Estimates from a network trained on simulations for materials that may not exist (not simulated directly)

Cmcm Nb2B3(010) on F-43m BAs(110) by ML-r2SCAN+rVV10 with HSE06 band edges (remark: this method failed a lab check) -> E_c − E_F at the interface 1.48 eV